ML estimates for real and hypothetical materials

crystal & functional & interface energy [J/m²] \\
\hline
iridium/β-Ga$_{2}$O$_{3}$(010) interface & ML-r2SCAN & 2.8 \\